Surrogate-model predictions for real and hypothetical materials (not first-principles results).

With ML-HSE06 with spin–orbit coupling, we obtain for the interface of Mg0.875Hg0.125Te with Cd0.625Hg0.375Te grown on CdTe(110) (remark: this method failed a lab check) an electron barrier from the first layer into the second of -1.04 eV.